The numbers that follow are not calculations or measurements: all are machine-learned estimates of what the specified method would give. Some random noise has been added.

Note that the surrogate r2SCAN relaxed interfacial work of separation for Ti(0001) in contact with Sr-ended orthorhombic perovskite-type SrHfO3(010) across an interface containing F at 0.46 monolayer coverage (remark: not checked against measurements) is 1.3 J/m².
The surrogate r2SCAN+rVV10 data give the interfacial work of separation (both surfaces relaxed, impurity retained by the one that binds it more strongly) for a film of Rh(111) on X1 oxyorthosilicate-type La2SiO5(100) with H at 0.18 monolayer coverage at the interface (remark: this method failed a lab check: a work of adhesion's change between two substrates) as 1.11 J/m².
For reference, the surrogate r2SCAN relaxed separation work (lower of the values for leaving the impurity on the film or on the substrate) for the Pd(001)/corundum-type Al2O3(11-20) stack with a sheet density of 1.4e15 F atoms per cm² between the layers (remark: not checked against measurements) is 1.8 J/m2.
For Cr(110) in contact with Zr-ended 211 MAX-type Zr2SnC(0001) across an interface containing a sheet density of 3.1e14 H atoms per cm² (remark: not checked against measurements), the work of separation at the surrogate r2SCAN level of theory is 4.0 J/m².
The surrogate r2SCAN value of the relaxed work of separation for an overlayer of Cr(110) on rock salt-type MgO(110) with 2.7 atoms of B per square nanometre at the buried interface (remark: not checked against measurements) is about 2.44 J/m².
The relaxed adhesion energy (work per area to split the interface, minimized over which surface keeps the impurity) for a layer of Sb(0001) on a substrate of TaN-ended ε-TaN-type TaN(11-21) with O at a coverage of 1.89 ML sandwiched between them (remark: this method has passed no lab check, and failed one on pairs that react), according to surrogate r2SCAN+rVV10, is about 0.4 J/m².
The predicted interfacial work of separation for the interface between TiN(001) and Al-ended 211 MAX-type V2AlC(0001) containing P at 12.8 atoms per nm² (remark: not checked against measurements), using surrogate r2SCAN, is 1.3 J/m2.
For the film-substrate work of separation (including relaxation, with the impurity remaining on the surface where it is more stable) for the Cr(110)-on-rock salt-type KCl(110) interface carrying C at 11.8 atoms per nm² (remark: this method failed a lab check: a work of adhesion's change between two substrates), the surrogate r2SCAN+rVV10 value is about 0.7 J/m².
Within surrogate r2SCAN, the film-substrate work of separation (including relaxation, with the impurity remaining on the surface where it is more stable) for the In(101)/La-ended X1 oxyorthosilicate-type La2SiO5(010) junction incorporating C at a dose of 7.3e14 cm^-2 (remark: not checked against measurements) comes to 0.0 J/m2.
For Pd(001) in contact with PtCoO2(01-12) (delafossite structure) across an interface containing Mg at 11.6 atoms per nm² (remark: this method has passed no lab check, and failed one on pairs that react), surrogate r2SCAN+rVV10 gives the interfacial work of separation as 3.2 J/m².
The surrogate r2SCAN+rVV10 number for the work of separation of rhombohedral perovskite-type LaAlO3(10-14) coated with Ru(0001), with Si at 11.5 atoms per nm² at the boundary (remark: this method failed a lab check: a work of adhesion's change between two substrates) is about 2.12 J/m².
The short answer is that the surrogate r2SCAN+rVV10 work of separation (relaxed separated slabs minus the joined interface, per unit area, with the impurity on its preferred side) for the Ru(0001)/Zr-ended aluminium diboride-type ZrB2(0001) stack with 14.1 B atoms per square nanometre between the layers (remark: this method has passed no lab check, and failed one on pairs that react) is 5.7 J/m².
Within the surrogate r2SCAN+rVV10 approximation, the interfacial work of separation for the Nb(110)/TiAl-ended Ti3AlN(111) (antiperovskite structure) stack with an amount of Ti equivalent to 0.58 ML between the layers (remark: this method has passed no lab check, and failed one on pairs that react) takes the value 3.6 J/m².
System: an overlayer of NiAl(110) on molybdenum disilicide-type MoSi2(001) with 9.8e14 C atoms per square centimetre at the buried interface (remark: this method has passed no lab check, and failed one on pairs that react); functional: surrogate r2SCAN+rVV10; work of separation: 2.7 J/m².
Surrogate r2SCAN+rVV10 predicts the relaxed interfacial work of separation for the Pt(111)-on-GeO2(110) (rutile structure) interface carrying an amount of Mg equivalent to 0.58 ML (remark: this method failed a lab check: a work of adhesion's change between two substrates) to be 2.5 J/m².
System: Sn(100) on B-ended ScB2(11-21) (aluminium diboride structure) with 5.7 Cl atoms per square nanometre between them (remark: this method has passed no lab check, and failed one on pairs that react); functional: surrogate r2SCAN+rVV10; interfacial work of separation: 0.7 J/m².
